Estimates, from a fitted model

Columns: ML-estimated thermal conductivity λ [W/(m K)]; ML-estimated heat of formation [eV/atom]; ML-estimated linear thermal expansion coefficient [10⁻⁶ K⁻¹]; ML-estimated bulk modulus B [GPa]
Al0.84In0.16N | 15 -1.4 4.4 186
Y0.15Zr0.85O1.926 | 2.1 -3.8 9 177
Sn2Cd2CrSb2P4 | 1.8 -0.14 9 60
Cs4GeCl6 | 0.35 -1.9 38 13.0
Lu2Fe2Nd2Si6S21 | 1.3 -1.3 9 52
Ga2SrGeSe6 | 0.70 -1.0 11 38.7
MoSmCsSe2S2 | 1.0 -1.4 18 25.1
TiIrSe4 | 4.1 -0.79 12 51
In3Ti12K9O32F2 [P-1] | 1.8 -2.9 12 92
GaSiTe3 | 1.1 -0.30 14 32.9
Ba0.04Ni0.96F2 | 6.7 -2.3 12 110
Ba0.31Sr0.69TiO3 | 4.4 -3.5 10 151
Mg3S2Se | 3.9 -1.7 16 69
Sm2.9Ba0.1Fe5O12 | 4.2 -2.5 8 156
CaAg2H4S2O10 | 0.9 -1.4 19 48.7
Zn0.63Hg0.21Be0.04Mg0.12Se | 1.1 -0.77 7.2 60
La10Al9S27 | 1.5 -2.0 12 79
NiTmP [F-43m] | 12 -1.2 11 130
PrNaO2 | 3.1 -2.9 15 85
CuEuSeO | 2.0 -1.9 14 85
CdS0.94O0.06 | 6.7 -0.78 3.9 62
RhScO3 | 7.8 -2.4 7.8 212
CdRbI3 | 0.37 -1.1 31 14.9
Ag2ZnGeS4 [I-4] | 0.8 -0.50 6.4 62